Learned estimates of DFT results for known or invented materials (not first-principles results)

Compound & Symmetry & Theory & Photon energy at which the direct absorption coefficient reaches 10 μm⁻¹ [eV] \\
\hline
Ni$_{2}$O$_{4}$Pb & No. 227 & ML-r2SCAN+U shifted to the HSE06 gap & 2.57 \\
CeHo$_{2}$Na$_{3}$O$_{6}$ & No. 12 & ML-r2SCAN+U shifted to the HSE06 gap & 6.50 \\
BaGeRb$_{2}$Te$_{4}$ & No. 18 & ML-r2SCAN+rVV10 shifted to the HSE06 gap & 2.45 \\
BaO$_{6}$SiSrZr & No. 164 & ML-r2SCAN shifted to the HSE06 gap & 6.00 \\
HgLa$_{2}$O$_{4}$ & No. 12 & ML-r2SCAN shifted to the HSE06 gap & 4.64 \\
AgGe$_{2}$O$_{6}$Tl & No. 15 & ML-r2SCAN shifted to the HSE06 gap & 3.36 \\
C$_{4}$H$_{12}$ClP & No. 139 & ML-r2SCAN+rVV10 shifted to the HSE06 gap & 6.64 \\
CaO$_{6}$P$_{2}$Sn & No. 148 & ML-r2SCAN shifted to the HSE06 gap & 4.61 \\